Surrogate-model predictions

ML-predicted r²SCAN run on GaSb in F-43m, Mn migration by the interstitial mechanism, zinc-blende, charge +1 finished: migration barrier = 0.35 eV
ML-r²SCAN run on diamond-cubic C, interstitial Cr (Crᵢ) diffusion, +2 charge state finished: migration barrier = 2.57 eV